Estimated by a model fitted to DFT

According to ML-estimated r2SCAN+rVV10, rhombohedral Ti8C5 (01-12) deposited on orthorhombic RuAs2 (101) (remark: this method failed a lab check: work of separation) has a work of separation of 3.4 J/m².

At the ML-estimated r2SCAN+rVV10 level, rhombohedral KDyS2 (10-14) deposited on chalcopyrite ZnSnSb2 (110) shows a work of separation of 0.5 J/m².

According to ML-estimated r2SCAN+rVV10, defect chalcopyrite ZnIn2Se4 (100) deposited on sulvanite-type Cu3VSe4 (100) has a work of separation of 0.5 J/m².

According to ML-estimated r2SCAN+rVV10, Pd(001) on TiAl-ended Ti3AlN(001) (antiperovskite structure) (remark: this method has passed no lab check, and failed one on pairs that react) has a work of separation of 4.6 J/m².